| Crystal | Space group | Case | Method | Remark | Result |
|---|---|---|---|---|---|
| Tl2NiMnO6 | P21/c | at 300 K | ML-r2SCAN+U | - | phonon thermal conductivity of the isotopically pure crystal 3.8 W/(m·K) |
| HCl | P4̄2₁m | - | ML-r2SCAN+rVV10 | - | CBM effective mass 0.51 m_e |
| AlGa₃N₄ | P3m1 | (123̄2) surface | ML-r2SCAN meta-GGA | - | ionization potential (IP) 5.81 eV |
| In₃Al₄Sr₄As₃Se₁₀ | P1̄ | germanium substitutional on indium | ML-DD-RSH-CAM | further charges may be stable | trap level E_t − E_v (1+/0) 1.77 eV |
| Ca2MnBr6 | P-31m | - | ML-r2SCAN+U+rVV10 | - | hole effective mass m_h* 3.05 m_e |
| BaIrBiSb | P-42m | - | ML-r2SCAN+rVV10 | - | shear modulus 25.0 GPa |
| TiRbSe₂ | C2/c | (111̄) surface | ML-r2SCAN+rVV10 | - | ionization potential (IP) 3.52 eV |
| Y4AsS3 | Pm-3m | neutral Y vacancy, Y-rich | ML-r2SCAN meta-GGA | - | defect formation energy 1.14 eV |